Source of all values: a machine-learned model estimating the named method's output, not calculations or measurements. Some random noise has been added.

In ML-predicted r²SCAN+rVV10, the film-substrate work of separation (including relaxation, with the impurity remaining on the surface where it is more stable) associated with a film of Zn (0001) on W-terminated WC (0001) with 0.44 ML of H at the interface (remark: this method has passed no lab check, and failed one on pairs that react) is 1.8 J/m2.
Q: What is the ML-predicted r2SCAN interfacial dopant segregation energy for As substituting for Si sitting between the NiGa (CsCl type) film and the Si (100) surface (remark: an idealized interface)? A: -0.6 eV.
Note on substitutional In at the boundary between Si (110) and a film of Al (fcc) (remark: an idealized interface): best-site segregation energy with ML-predicted r2SCAN is about -1.04 eV.
For a system consisting of Al$_3$Sc (111) on AlF$_3$ (01-12) with 0.55 ML of Si trapped beneath the film (remark: this method failed a lab check: a work of adhesion's change between two substrates), the ML-predicted r²SCAN+rVV10 film-substrate work of separation (including relaxation, with the impurity remaining on the surface where it is more stable) is 0.8 J/m2.
The ML-predicted r2SCAN prediction for the work of adhesion (energy per area to part the interface into relaxed surfaces, leaving the impurity where the energy is lower) of Cr (110) bonded to rock salt-type TaN (001) with O impurities at 1.0e15 cm⁻² in between (remark: not checked against measurements) is 2.0 J/m2.
In this work, the dopant segregation energy (positive if the dopant prefers the semiconductor interior to every interface site) for the amorphous Hf$_{0.5}$Zr$_{0.5}$O$_{1.45}$N$_{0.36}$/Si (100) interface with one Cl atom in an interstitial position (remark: an idealized interface; a learned potential made the glass) at the ML-predicted r2SCAN level is -3.8 eV.
The entry for an interstitial Mn atom at the plane of contact between amorphous La$_{0.6}$Al$_{0.4}$O$_{1.5}$ and Ge (100) (remark: an idealized interface; a learned potential made the glass) records the ML-predicted r2SCAN segregation energy per atom (most stable interface position minus a position inside the semiconductor) as -2.3 eV.
In the ML-predicted r2SCAN description of the F_i defect at the plane of contact between amorphous ErLaO$_3$ and Si (100) (remark: an idealized interface; a learned potential made the glass), the energy of segregation (dopant at the optimal interface site minus dopant in the semiconductor) is -2.2 eV.
According to ML-predicted r2SCAN, the segregation energy (negative when the best interface site is more stable than a site inside the semiconductor) for the B_i defect at the Si (111) face beneath a layer of NiGe (remark: an idealized interface) equals -2.92 eV.
If ML-predicted r2SCAN is used for one Al atom in an interstitial position at the junction of MnSi and SiGe (100) (remark: an idealized interface), the resulting interface segregation energy (lowest-energy interface site minus semiconductor bulk site) is about -2.74 eV.
For the interfacial work of separation (both surfaces relaxed, impurity retained by the one that binds it more strongly) for Au (001) on LiTaO$_3$ (10-10) with 8.5 F atoms per square nanometre between them (remark: this method failed a lab check: a work of adhesion's change between two substrates), the ML-predicted r²SCAN+rVV10 value is about 1.7 J/m2.
